crystal  space group  functional  imaginary part of the dielectric constant at a wavelength of 633 nm
Ga2MgSn3Sr2  Cm  ML-r²SCAN  25.2